Calculated results with some random noise added

| Formula | Space group | Case | Theory | (+/-) thermodynamic transition level above the valence band edge [eV] |
|---|---|---|---|---|
| polar orthorhombic hafnium(IV) oxide | Pca21 | (Al_Hf + N_O) complex | approximate HSE06 hybrid DFT | 2.13 |